A fitted model's guesses for real and hypothetical materials (not first-principles results)

RbCuSe4 [P212121], As atom occupying a Se lattice site, in the growth that favours it most by ML-r²SCAN+rVV10 with HSE06 band edges (remark: further charges may be stable) → defect formation energy ΔHD,q (q = 0, EF = EV) 0.91 eV
Na2S (sodium monosulfide) [Fm-3m], F atom occupying a S lattice site, in the growth that favours it most by ML-r²SCAN with HSE06 band edges (remark: further charges may be stable) → defect formation energy ΔHD,q (q = 0, EF = EV) 1.30 eV
CsTaW6S14 [P-6], Mo on Ta's site, in the growth that favours it most by ML-r²SCAN with HSE06 band edges (remark: further charges may be stable) → defect formation energy ΔHD,q (q = 0, EF = EV) 0.92 eV
NbSCl3 [P2/c], O on Cl's site, in the growth that favours it most by ML-r²SCAN+rVV10 with HSE06 band edges (remark: further charges may be stable) → defect formation energy ΔHD,q (q = 0, EF = EV) 1.40 eV
InTiO3 [Cmc21], O-site vacancy, in the growth that favours it most by ML-r²SCAN with HSE06 band edges (remark: further charges may be stable) → defect formation energy ΔHD,q (q = 0, EF = EV) 1.69 eV
Zn2SnSiP4 [I-4], Al atom occupying a Zn lattice site, in the growth that favours it most by ML-r²SCAN with HSE06 band edges (remark: further charges may be stable) → defect formation energy ΔHD,q (q = 0, EF = EV) 1.12 eV
KNaLaNbO5 [P4/nmm], Mn atom occupying a Nb lattice site, in the growth that favours it most by ML-r²SCAN with HSE06 band edges (remark: further charges may be stable) → defect formation energy ΔHD,q (q = 0, EF = EV) 0.34 eV
InGa2AlO6 [P21/c], interstitial O, in the growth that favours it most by ML-r²SCAN with HSE06 band edges (remark: further charges may be stable) → defect formation energy ΔHD,q (q = 0, EF = EV) 3.28 eV